Neural-network predictions for known or invented materials (not first-principles results):

| Formula | Space group | Case | Theory | Remark | Result |
|---|---|---|---|---|---|
| MgS0.9375Te0.0625/In0.5Al0.5P on GaAs(110) | - | - | ML-HSE06 + SOC | this method failed a lab check | hole barrier from the first layer into the second -1.18 eV |
| orthorhombic MgCu$_6$La$_6$ | Immm, No. 71 | - | ML-r2SCAN | - | bulk modulus 49.4 GPa |
| ZrNi3 on F-terminated diamond(001) | - | - | ML-r2SCAN | - | interface energy -2.06 J/m² |
| C10H9ClBi2O4 | P21 | - | ML-r²SCAN+rVV10 | - | energy of formation -0.37 eV per atom |
| Li3Ta3TePdO14 | C2 | - | ML-r2SCAN | - | energy of formation -2.26 eV per atom |
| NaAg3Pb10O16 | P-1 | at 300 K | ML-r2SCAN | - | isotopically pure lattice thermal conductivity 1.14 W/(m K) |
| tetragonal CuZn$_2$AlTe$_4$ | I-42m, No. 121 | N substitutional on Te | ML-r²SCAN+rVV10 with HSE06 band edges | further charges may be stable | transition level above valence band (0/-1) 0.04 eV |
| glassy As$_{53}$Si$_6$Se$_{17}$S$_{24}$ | - | - | ML-r²SCAN+D3 | a learned potential made the glass | formation energy -0.07 eV/atom |
| orthorhombic YNiHg$_3$Pd$_3$PtRh | Pmmm, No. 47 | - | ML-r2SCAN | - | shear modulus 42.9 GPa |
| Y2Co2B2CN | P4mm | (111) surface | ML-RPBE | - | adsorption energy of OH by RPBE -1.23 eV |
| Cr | Im-3m | dilute Ir solute | ML-r2SCAN | - | heat of solution from its element 0.01 eV |
| CdSe/Al$_x$Ga$_{1-x}$Sb (x = 0.4375) interface, coherently strained to (110)-oriented GaSb | - | - | ML-HSE06 + SOC | this method failed a lab check | electron barrier from the first layer into the second 1.11 eV |